Surrogate-model predictions

Calculations on I-4 Cu2ZnGeTe4(001) on F-43m GaSb(100) with ML-predicted r2SCAN+rVV10 yield a work of separation of 1.46 J m-2.
Calculations on lanthanum aluminate (10−10) (rhombohedral perovskite structure) with a cerium(111) overlayer with ML-predicted r2SCAN+rVV10 (remark: this method failed a lab check: a work of adhesion's change between two substrates) yield a work of separation of 1.95 J m-2.
With ML-predicted r2SCAN+rVV10, we obtain for cubic indium antimonide (110) on a rhombohedral RbSmS2(10-14) substrate a work of separation of 0.4 J m-2.
With ML-predicted r2SCAN+rVV10, we obtain for P41212 Ti5Si4(001) on C2/m Nb2Se(001) a work of separation of 2.39 J m-2.
Calculations on AlB2-type yttrium disilicide (11-20) on an orthorhombic Ir3Si4(100) substrate with ML-predicted r2SCAN+rVV10 yield a work of separation of 2.46 J m-2.
Calculations on P63/mmc Mg(0001) on Fm-3m Co2MnGa(110) with ML-predicted r2SCAN+rVV10 yield a work of separation of 2.5 J m-2.
Calculations on I41/amd YSi2(103) on C2/m Ni3Sn4(100) with ML-predicted r2SCAN+rVV10 yield a work of separation of 2.41 J m-2.
With ML-predicted r2SCAN+rVV10, we obtain for NaTl-type LiGa(110) on a rhombohedral neodymium aluminate (11-20) substrate (remark: this method failed a lab check: work of separation) a work of separation of 1.11 J m-2.